These calculated values have been blurred a little, so none is exact

Crystal, Symmetry, System, Theory, Remark, Result
α-Al2O3, -, calcium in place of one aluminum atom next to nitrogen at an oxygen site, approximate HSE06, Ca_Al–N_O(+5) may not be converged; Ca_Al–N_O(+4) can rearrange into a lower defect; Ca_Al–N_O(+4) may not be converged; the host may rearrange around Ca_Al–N_O(+4), ε(+5/+4) − E_V 0.15 eV
monoclinic HfO2, P21/c, Nb at a site normally held by Hf in the first coordination shell of C on the O sublattice, approximate HSE06, -, "-1/-2 level, VBM-referenced 5.17 eV"
wurtzite AlN, P63mc, B_Al-V_Al pair, approximate HSE06, B_Al–v_Al can rearrange into a lower defect, thermodynamic charge transition level (+1/0) from the valence band 0.81 eV
β-Si3N4, P63/m, complex of interstitial H and one C atom in place of a host N atom at nearest-neighbour separation, approximate HSE06, -, ε(+2/0) above the valence band maximum -0.45 eV
sinoite (Si2N2O), -, O vacancy, approximate HSE06, -, transition level above valence band (+2/0) 1.3 eV
monoclinic ZrO2, -, barium atom occupying a zirconium site, approximate HSE06, the host may rearrange around Ba_Zr(+2); the host may rearrange around Ba_Zr(+1); a lower state of Ba_Zr(+1) may be missing; a lower state of Ba_Zr(+2) may be missing, "+2/+1 level, VBM-referenced 0.73 eV"
4H-carborundum, P6₃mc, vanadium dopant on a silicon site paired with a phosphorus dopant on a carbon site, approximate HSE06, at or just beyond a band edge in HSE06, E(0/−) - E_VBM 3.47 eV
HfZrO4, Pc, "substitutional Y on the Zr site paired with the Al_Hf substitutional defect at nearest-neighbour distance, an ordered alloy", approximate HSE06, the host may rearrange around Al_Hf–Y_Zr(0), ε(0/-2) − E_V 1.54 eV
rutile GeO2, P42/mnm, As_Ge-H_i pair, approximate HSE06, -, (+2/0) level measured from the valence band maximum 3.39 eV
zinc-blende GaAs, -, Mg on Ga's site next to a vacancy of Ga, approximate HSE06, Mg_Ga–v_Ga can rearrange into a lower defect, thermodynamic -2/-3 level above the valence band 0.71 eV
"crystalline InGaZnO4, with Ga and Zn ordered in rows", -, one Al atom in place of a host Zn atom in the first coordination shell of the H_i defect, approximate HSE06, at or just beyond a band edge in HSE06, transition level for +2/0 relative to the VBM 3.38 eV
fluorite CaF2, -, O substituting for F paired with the F vacancy at nearest-neighbour distance, approximate HSE06, -, -1/-2 thermodynamic level (from VBM) 8.92 eV
hexagonal La2O3, -, first-neighbour pair formed by N occupying one O site and one N atom in place of a host O atom, approximate HSE06, N_O–N_O(+4) may not be converged; a level of N_O–N_O may be missing, thermodynamic +4/+3 level above the valence band 1.58 eV
bixbyite Y2O3, -, N_O-V_Y complex, approximate HSE06, -, E(0/-3) − E_VBM 3.64 eV